ML-r2SCAN with HSE06 band edges gives Mg replacing B in BAs [F$\bar{4}$3m] (in the growth that favours it most) (remark: further charges may be stable) a defect formation energy E^f for a mid-gap Fermi level of 2.79 eV.
ML-r2SCAN+rVV10 gives the (121) surface of ScYSe3 [Pnma] an E$_{vac}$ − E$_{VBM}$ of 5.92 eV.
ML-HSE predicts that Pt replacing Mg in Y$_2$Mg$_3$P$_4$ [P2/m] (remark: further charges may be stable) has an acceptor ionization energy (-/0) of 0.59 eV.
ML-r²SCAN gives the (10-12) surface of Mn2Fe2GaGe [P3m1] a surface energy per unit area of 1.44 J m⁻².
ML-r2SCAN+U gives ZnMnF$_4$ [I4$_1$md] an incompressibility of 106 GPa.
ML-r2SCAN+rVV10 predicts that monoclinic SnNb$_2$O$_6$(100) covered by TiSi$_2$(010) (Fddd) (remark: this method failed a lab check) has an ideal work of separation of 0.85 J m⁻².
ML-r²SCAN gives Ba5Mg15Mn3Ag4 [Imm2] a ħω_p of 2.38 eV.
ML-r²SCAN gives a neutral Al monovacancy in Ti$_4$AlAg [P4/mmm] (Al-rich) a formation energy of 2.64 eV.
ML-r2SCAN+rVV10 gives the 1L PdSe$_2$/NiSi$_2$(111) interface an unrelaxed separation energy per unit area of 1.84 J m⁻².
ML-r2SCAN+rVV10 gives Cs$_2$TeSe$_4$ [C2/m] an estimated energy band gap of 1.16 eV.
ML-r²SCAN predicts that Nb3Ta on amorphous HfO2 (remark: a learned potential made the glass) has an unrelaxed interfacial separation energy per unit area of 3.18 J m⁻².
ML-r²SCAN gives the YRh$_3$B(100) surface [Pm$\bar{3}$m] a H$_2$O adsorption energy (r2SCAN) of -0.88 eV.
ML-r²SCAN predicts that amorphous In45Ba24Si18Ta13 oxynitride with 17% N (remark: a learned potential made the glass) has a static dielectric constant ε$_0$ of 15.2.
ML-r²SCAN predicts that the Mn$_2$TaSi(100) surface [Fm$\bar{3}$m] has an E$_{vac}$ − E$_F$ of 3.90 eV.
ML-r2SCAN+rVV10 with HSE06 band edges gives cubic RbI(100) on top of orthorhombic PbZrO$_3$(001) a valence band offset E$_v$(RbI) − E$_v$(PbZrO$_3$) of 0.12 eV.
ML-r2SCAN+rVV10 predicts that amorphous (TeO$_2$)$_{0.86}$(GeO$_2$)$_{0.14}$ (remark: a learned potential made the glass) has a formation energy of -1.18 eV per atom.
an ML model of a learned potential predicts that amorphous Si84Y16 oxynitride with 27% N has a specific mass of 2.97 g cm⁻³.
ML-r2SCAN+rVV10 gives Cs2FrInAs2 [Ibam] (temperature: 300) a directionally averaged lattice thermal conductivity κ$_l$ at 300 K for a monoisotopic composition (Peierls–Boltzmann equation, r2SCAN) of 0.55 W/mK.
ML-r2SCAN with hybrid band edges gives a-Al$_2$Ba$_2$O$_5$ in contact with Ga$_2$AsP (remark: a learned potential made the glass; this method failed a lab check) a CBO (Al$_2$Ba$_2$O$_5$ minus Ga$_2$AsP) of 1.53 eV.
ML-r²SCAN predicts that the (100) surface of Zn3MoN4 [P-43m] has a surface energy per unit area of 1.71 J m⁻².
ML-HSE gives amorphous Ge$_{0.78}$Y$_{0.22}$O$_{1.005}$N$_{0.59}$ (remark: a learned potential made the glass) an estimated energy gap including band tails of 3.64 eV.
ML-r2SCAN+rVV10 predicts that Hf(HPO$_3$)$_2$ [P$\bar{3}$m1] has an incompressibility of 39.0 GPa.
ML-r²SCAN gives La$_4$Zn$_3$O$_9$ [Pnma] a shear modulus G of 49 GPa.
ML-r2SCAN+rVV10 with HSE06 band edges predicts that Ru(0001) on zinc blende-structured BN(110) has a barrier height Φ$_{Bn}$ of 3.23 eV.